ML estimates for known or invented materials

Li2BaCaP2 (P-3m1) / ML-r2SCAN shifted to the HSE06 gap / optical absorption coefficient for vertical transitions at a wavelength of 589 nm: 4.6 per μm